Surrogate-model predictions

{"formula": "zinc-blende GaAs", "sg": "F-43m", "case": "complex of calcium at a gallium site and a nitrogen atom at an interstitial site", "xc": "estimated HSE06", "equilibrium binding energy at mid-gap [eV]": 0.38}
{"formula": "cubic ZnS", "case": "Re at a site normally held by Zn as a nearest neighbour of an interstitial N atom", "xc": "ML-predicted HSE06", "E_B (neutral) [eV]": 2.28}
{"formula": "silicon", "case": "Li interstitial paired with P on the Si sublattice at nearest-neighbour distance", "xc": "surrogate HSE06", "equilibrium binding energy at the valence band's top [eV]": -0.55}
{"formula": "2H-AlN", "case": "tungsten at an aluminum site beside tin in place of one aluminum atom", "xc": "ML-predicted HSE06", "neutral-state association energy [eV]": 0.96}
{"formula": "rutile TiO2", "case": "Al on Ti's site next to interstitial Na", "xc": "surrogate HSE06", "E_B (neutral) [eV]": 3.21}
{"formula": "ceria (CeO2)", "sg": "Fm-3m", "case": "extra Ni atom between lattice sites next to an interstitial Fe atom", "xc": "estimated HSE06", "binding energy for Fe_i(+2) + Ni_i(+1) → Fe_i–Ni_i(+3) [eV]": 0.15}
{"formula": "Si2N2O", "sg": "Cmc21", "case": "nearest-neighbor pair of P at a Si site and a K atom occupying a Si site", "xc": "ML-HSE06", "fixed-charge binding energy for K_Si(0) + P_Si(+1) → K_Si–P_Si(+1) [eV]": 1.1}
{"formula": "beta-Ga2O3", "case": "Mo at a Ga site beside In at a Ga site", "xc": "estimated HSE06", "reaction energy gain for In_Ga(0) + Mo_Ga(+3) → In_Ga–Mo_Ga(+3) [eV]": -0.08}